At the ML-HSE06 level, the (10-2) surface of BaSrZnWO6 in P21 (from the bulk band edges) shows a VBM depth below vacuum of 5.85 eV. At the ML-r²SCAN+rVV10 level, AlN (10$\bar{1}$0) with a WC (11$\bar{2}$0) overlayer (remark: this method failed a lab check) shows an ideal work of separation (W$_{sep}$) of 2.70 J/m^2. At the ML model of a dielectric-dependent hybrid+SOC level, a SrZr$_{0.25}$Ti$_{0.75}$O$_{3}$/BaZrO$_{3}$ heterostructure on PrScO$_{3}$(001) (remark: this method failed a lab check) shows a valence band step from BaZrO$_{3}$ to SrZr$_{0.25}$Ti$_{0.75}$O$_{3}$ of 0.47 eV. At the ML-r2SCAN level, ZnSnTeO$_{6}$ in I$\bar{4}$m2, no. 119 (remark: without LO-TO splitting) shows an ω$_{max}$(Γ) of 764 cm-1. According to ML-r²SCAN+rVV10, BL NbReTe$_{4}$ (remark: this method failed a lab check) has a work of adhesion (W$_{ad}$) of 0.347 J/m^2. At the ML-r2SCAN level, ErPt4Ca2Ge3 in P-6, #174 (remark: 4f levels left out) shows a predicted band gap of 0.00 eV. At the ML-r²SCAN+rVV10 level, Pm-3m LuPd(111) on Pnma CaSnO3(001) (remark: this method failed a lab check) shows an ideal work of separation (W$_{sep}$) of 3.39 J/m^2. According to ML-r2SCAN, Cr$_{4}$Cu$_{2}$Ga in Cmcm, no. 63 has a formation energy per atom of 0.07 eV/atom.